Estimates for ideal, clean interfaces

According to estimated r²SCAN+rVV10, P63/mmc Lu(10-10) on Pm-3m TaIr3(100) has a work of separation of 5.38 J/m². At the estimated r²SCAN+rVV10 level, Mo3Al2C(110) with a nickel(110) overlayer shows a work of separation of 4.58 J/m². According to estimated r²SCAN+rVV10, Im-3m Li(110) on I-42d CuBS2(101) (remark: this method failed a lab check: work of separation) has a work of separation of 1.61 J/m². At the estimated r²SCAN+rVV10 level, ruthenium diboride (001) with a titanium monosilicide (001) overlayer shows a work of separation of 3.46 J/m².